Estimated by a model fitted to DFT

The Nb_Al-V_Al pair in α-Al2O3 was studied in estimated HSE06 (remark: shallow levels aren't counted), where its location of ε(+3/+2) above the valence band edge equals 0.05 eV.